amorphous silicon yttrium aluminum oxynitride (Y/(Si+Y+Al) = 0.17, Al/(Si+Y+Al) = 0.1, N/(N+O) = 0.59)
functional: ML-r2SCAN+rVV10
remark: a learned potential made the glass
density: 3.4 g/cc

a-Al0.41Zr0.37Ti0.22O1.79
functional: ML-r2SCAN+rVV10
remark: a learned potential made the glass
density: 4.3 g/cc

a-Hf0.57Al0.38Zr0.05O1.81
functional: ML-r2SCAN+rVV10
remark: a learned potential made the glass
density: 7.4 g/cc

amorphous Zr54La23Sr12N11 oxide
functional: ML-r2SCAN+rVV10
remark: a learned potential made the glass
density: 5.4 g/cc